These calculated values have been blurred a little, so none is exact.

This section concerns a complex of the O self-interstitial and substitutional Al on the Ga site in ZnGaInO4 (P2/m, alloy in an ordered configuration), whose binding energy (positive if they attract) (Al_Ga(0) + O_i(-2) → Al_Ga–O_i(-2)) in approximate PBE0 is about -0.38 eV.
The predicted binding energy (positive if they attract) (Ca_Al(-1) + v_Al(0) → Ca_Al–v_Al(-1)) for Ca on Al's site next to a vacancy of Al in alpha-Al2O3 (R-3c) (remark: Ca_Al–v_Al(-1) can rearrange into a lower defect; Ca_Al–v_Al can rearrange into a lower defect; v_Al can rearrange into a lower defect), using approximate r2SCAN, is 0.9 eV.
For reference, the approximate r2SCAN+rVV10 with HSE06 band edges conduction offset (film less substrate) for R-3m Bi2GeTe4(0001) on Pnma BiCuS2(001) is -0.28 eV.
With exchange and correlation described by approximate r2SCAN, the migration barrier (in all three dimensions) for vacancy-mediated B diffusion on the C sublattice in 3C-SiC (q=+1) is 5.63 eV.
Checked the approximate PBE0 transition level below conduction band (+2/0) for Hf on Ga's site next to Sn on Ga's site in β-Ga2O3 (C2/m) (remark: at or just beyond a band edge in HSE06) and got -0.2 eV.
